A machine-learned model estimated all of the following values to approximate the stated functional; they are not calculations or measurements. Some random noise has been added.

The ML-estimated HSE06 result for the pair binding strength (energy by which the neutral pair lies below its separate neutral constituents) of Li at a site normally held by La as a nearest neighbour of substitutional Ga on the Al site in LaAlO3 (R-3c) is 0.23 eV.
The predicted neutral-pair binding energy for InGaZnO4 with one Sb atom in place of a host O atom sitting right next to an interstitial Al atom, using ML-estimated HSE06, is about 1.0 eV.
Within ML-estimated HSE06, the pair binding strength (energy by which the neutral pair lies below its separate neutral constituents) for TiO2 (P42/mnm) with Se occupying one O site sitting right next to substitutional Ca on the Ti site comes to 0.7 eV.
ML-estimated HSE06 neutral-state binding energy for one F atom in an interstitial position with the Bi-on-O substitution as its nearest neighbour in monoclinic HfO2: 1.8 eV.
The ML-estimated HSE06 data give the binding energy (drop in energy from two distant neutral defects to one neutral pair) for the nearest-neighbour configuration of an added Cr atom on top of the layer and the Be-on-Mo substitution in monolayer MoS2 as 4.64 eV.
Turning to a pair of adjacent defects in anatase TiO2 comprising In substituting for Ti and a single Br atom replacing O (remark: all defects neutral), the ML-estimated HSE06 pairwise binding energy amounts to 3.5 eV.
The ML-estimated HSE06 prediction for the pair dissociation energy (energy needed to split the neutral pair into isolated neutral defects) of the Bi-on-O substitution adjacent to Pd at a site normally held by Ti in rutile TiO2 is 3.6 eV.
The binding energy (neutral pair relative to its separate neutral parts, positive if bound) that ML-estimated HSE06 assigns to a complex of the Se-on-O substitution and the Cu interstitial at nearest-neighbour separation in Ga2O3 (C2/m) is -0.4 eV.
With the ML-estimated HSE06 functional, the pair binding energy (energy of the isolated neutral defects minus that of the neutral pair) for GeO2 (P42/mnm) containing a single Sn atom replacing Ge and the O vacancy as nearest neighbours works out to about 0.0 eV.
